Estimates, from a fitted model

Columns: ML-estimated Debye temperature θ_D [K]; ML-estimated bulk modulus [GPa]; ML-estimated average atomic volume [Å^3]; ML-estimated formation enthalpy [eV/atom]; ML-estimated total thermal conductivity [W/(m K)]
AsSCl, 180, 14.4, 24.9, -0.46, 1.61
Si0.08Sn0.92, 204, 51, 28.5, -0.01, 28.4
Ga2Co7Ag, 357, 153, 12.33, -0.08, 23.2
SrRhO$_{3}$, 412, 169, 12.10, -1.90, 3.72
ScNi0.7Pd1.3Sn, 296, 126, 16.53, -0.81, 11.0
Nd2Zr2Ga11Ni2, 333, 97, 17.78, -0.63, 22.9
HfGeRu, 348, 196, 16.21, -0.84, 12.5
Ge3AgPt, 239, 111, 18.00, -0.19, 21.0
W$_{3}$CuC$_{6}$Li$_{6}$F$_{17}$, 277, 33.7, 12.51, -1.97, 1.82
Ce$_{2}$P$_{8}$Re$_{3}$Sb$_{3}$Zr$_{6}$, 336, 127, 19.22, -1.08, 3.66
SiOsP, 464, 214, 14.40, -0.52, 15.3
Ni$_{0.96}$Co$_{0.04}$PS$_{3}$, 236, 32.1, 18.65, -0.45, 5.9
K$_{0.28}$Y$_{0.72}$Rh$_{3}$C$_{0.444}$, 324, 180, 15.61, -0.40, 17.7
V$_{6}$Sn$_{6}$Sb, 356, 110, 18.44, -0.20, 2.75
Ba$_{2}$TbCrO$_{5}$, 371, 110, 15.81, -3.11, 2.04
FeGd$_{12}$H$_{10}$O$_{24}$, 360, 108, 11.57, -2.85, 1.93